Estimates, from a fitted model

# ML-estimated mean atomic volume [Å³]
Cs₂PbBr₆, 36
BiF₆C₃O₂Cl₂Y, 18.0
BaYbCuSe₃, 25
SbIF₈, 16.4
Ni₂MoB₄, 8.4
K₇Ag₃₆Te₂₂, 26
Rb₄NaH₃S₄O₁₆, 14.9
Rb₄Na₄Ni₁₂I₂O₁₅, 16.0
La₀.₁Gd₁.₉Zr₂O₇, 13.5
ScAgI4O12, 15.2
HoPd3Si, 16.4
RbPr₂Ta₃Te₄O₁₉, 15.3
Co2BiSb, 17.8
NaAsF₇ (Pnma, No. 62), 14.0
VAg4Sb3 (P4/nmm), 21
BAsH₉C₆Br₃, 13.8
Na₂Ag₄Pd₃N₁₂O₂₄, 13.6
TlNb₅Sb₇ (P2₁/m, No. 11), 23
ReAgH₈C₂Br₂O₄ (P-1, No. 2), 12.6
Dy2H2C, 13.9
Na₂NiMnO₄, 10.2
Co₃B₇ClO₁₃, 9.1
KTaSe₂O₇, 15.6
Ba₂Zn₂As₃, 26
ZnSn₆O₂Na₄H₅S, 20
Ga₂AlSb₃, 29
KRb₂LuBr₆, 37
Cr2H12C8S4O5, 12.8
Zn₃GaAsO₇, 12.3
Na₄Ti₃Te₉, 29
Mn4Nb7Si8, 14.4
BeAg₂SnS₄, 21